Approximate values from a learned model for real and hypothetical materials (not calculations).

Formula  Theory  Remark  Result
amorphous Sb59Al41 oxynitride with 21% N  ML-r2SCAN  a learned potential made the glass  estimated band gap E<sub>g</sub> including band-tail states 2.30 eV
glassy Ti<sub>17.7</sub>Ge<sub>17</sub>O<sub>57.5</sub>N<sub>7.8</sub>  ML-r2SCAN  a learned potential made the glass  estimated band gap E<sub>g</sub> including band-tail states 2.55 eV
glassy La<sub>14.9</sub>Al<sub>12</sub>Ta<sub>9.4</sub>O<sub>63.8</sub>  ML-HSE06  a learned potential made the glass  estimated band gap E<sub>g</sub> including band-tail states 5.24 eV
glassy Si<sub>15.3</sub>Y<sub>12.2</sub>Sr<sub>11.8</sub>O<sub>60.7</sub>  ML-r2SCAN  a learned potential made the glass  estimated band gap E<sub>g</sub> including band-tail states 4.32 eV
amorphous Si78La22 oxide  ML-r2SCAN  a learned potential made the glass  estimated band gap E<sub>g</sub> including band-tail states 4.52 eV
glassy Al<sub>20.3</sub>Ta<sub>14.1</sub>O<sub>65.6</sub>  ML-HSE06  a learned potential made the glass  estimated band gap E<sub>g</sub> including band-tail states 4.94 eV
glassy germanium-arsenic-tellurium-sulfur (6 at.% Ge, 17 at.% As, 62 at.% Te and 15 at.% S)  ML-r²SCAN+D3  a learned potential made the glass  estimated band gap excluding tail states 1.06 eV
amorphous Ga15Si18Te67  ML-HSE06  a learned potential made the glass  estimated band gap excluding tail states 1.60 eV
amorphous Ga72Ta28 oxide  ML-r2SCAN  a learned potential made the glass  estimated band gap E<sub>g</sub> including band-tail states 3.63 eV
amorphous As77La15Ti8 oxide  ML-r2SCAN  a learned potential made the glass  estimated band gap E<sub>g</sub> including band-tail states 3.25 eV
glassy gallium-germanium-antimony-selenium (12 at.% Ga, 25 at.% Ge, 12 at.% Sb and 51 at.% Se)  ML-HSE06  a learned potential made the glass  estimated band gap excluding tail states 1.87 eV
glassy silicon-antimony-tellurium-selenium (24 at.% Si, 10 at.% Sb, 52 at.% Te and 14 at.% Se)  ML-r²SCAN+D3  a learned potential made the glass  estimated band gap excluding tail states 1.43 eV
glassy Al<sub>20.9</sub>Si<sub>9.5</sub>Ta<sub>5.1</sub>Sc<sub>3.9</sub>O<sub>43.6</sub>N<sub>17</sub>  ML-r2SCAN  a learned potential made the glass  estimated band gap E<sub>g</sub> including band-tail states 3.02 eV
glassy germanium-selenium-sulfur (21 at.% Ge, 13 at.% Se and 66 at.% S)  ML-r²SCAN+D3  a learned potential made the glass  estimated band gap excluding tail states 2.33 eV
amorphous Ta68Al26La6 oxide  ML-HSE06  a learned potential made the glass  estimated band gap E<sub>g</sub> including band-tail states 4.79 eV
glassy germanium-antimony-tellurium-sulfur (21 at.% Ge, 29 at.% Sb, 5 at.% Te and 45 at.% S)  ML-HSE06  a learned potential made the glass  estimated band gap excluding tail states 1.85 eV
amorphous Al74Si21Ta5 oxide  ML-r2SCAN  a learned potential made the glass  estimated band gap E<sub>g</sub> including band-tail states 4.22 eV
amorphous Al60Y23Si17 oxide  ML-HSE06  a learned potential made the glass  estimated band gap E<sub>g</sub> including band-tail states 5.44 eV
glassy Si<sub>30.8</sub>Sr<sub>3.8</sub>O<sub>65.4</sub>  ML-r2SCAN  a learned potential made the glass  estimated band gap E<sub>g</sub> including band-tail states 4.47 eV
glassy germanium-tellurium-selenium (28 at.% Ge, 9 at.% Te and 63 at.% Se)  ML-HSE06  a learned potential made the glass  estimated band gap excluding tail states 2.14 eV
glassy Al<sub>19.9</sub>Mg<sub>16.9</sub>Si<sub>5.5</sub>O<sub>57.7</sub>  ML-HSE06  a learned potential made the glass  estimated band gap E<sub>g</sub> including band-tail states 4.97 eV
glassy germanium-arsenic-tellurium-selenium (24 at.% Ge, 35 at.% As, 15 at.% Te and 26 at.% Se)  ML-HSE06  a learned potential made the glass  estimated band gap excluding tail states 1.64 eV
amorphous silicon scandium tantalum oxide (Si0.87Sc0.08Ta0.05O1.985)  ML-HSE06  a learned potential made the glass  estimated band gap E<sub>g</sub> including band-tail states 5.83 eV
glassy Si<sub>14.4</sub>Y<sub>10.1</sub>Ta<sub>9</sub>O<sub>66.5</sub>  ML-r2SCAN  a learned potential made the glass  estimated band gap E<sub>g</sub> including band-tail states 4.08 eV